Rough figures, taken from calculations and perturbed at random

Task: estimate the approximate HSE06 result for an oxygen divacancy (V(O)–V(O)) in monoclinic hafnia (remark: at or just beyond a band edge in HSE06).
Answer: (3-/4-) thermodynamic transition level above the valence band edge 5.46 eV